Output of a DFT surrogate for known or invented materials (not simulated directly)

Calculations on Ca4NiP (P4/mcc) with ML-r2SCAN yield a reflectance (550 nm) of 37.6 %.
With ML-r2SCAN, we obtain for Mg3Pd7As4 (C2/m) a reflectance (550 nm) of 48.9 %.
With ML-r2SCAN, we obtain for Sm5Np9Si6Ni3C (P-3m1) a reflectance (550 nm) of 49.1 %.
Calculations on Rh2In3Sb (Fmm2) with ML-r2SCAN yield a reflectance (550 nm) of 50.1 %.
With ML-r2SCAN, we obtain for CuZrGeS4 (Imma) a reflectance (550 nm) of 35.5 %.
With ML-r2SCAN, we obtain for Sr5Ge4 (C2/m) a reflectance (550 nm) of 43.5 %.
With ML-r2SCAN, we obtain for LaPd5In2 (Fd-3m) a reflectance (550 nm) of 52.0 %.
Calculations on MoCoInPt (Pmmm) with ML-r2SCAN yield a reflectance (550 nm) of 57.4 %.
Calculations on La20Al3Zn10Ga2S5 (P4/mmm) with ML-r2SCAN yield a reflectance (550 nm) of 56.6 %.
With ML-r2SCAN, we obtain for Ni2CuAuMg4 (R-3m) a reflectance (550 nm) of 59.1 %.
Calculations on FeCoP2 (Pmn21) with ML-r²SCAN+rVV10 yield a reflectance (550 nm) of 48.5 %.
Calculations on Mo3CuN (Pm-3m) with ML-r2SCAN yield a reflectance (550 nm) of 60.8 %.
Calculations on La2CuPd2 (C2/m) with ML-r2SCAN yield a reflectance (550 nm) of 46.8 %.
With ML-r2SCAN, we obtain for CaBIn3 (I4mm) a reflectance (550 nm) of 60.6 %.
With ML-r²SCAN+rVV10, we obtain for Pt3CTe (P21/c) a reflectance (550 nm) of 52.6 %.
Calculations on PtRhTe2 (Amm2) with ML-r2SCAN yield a reflectance (550 nm) of 51.7 %.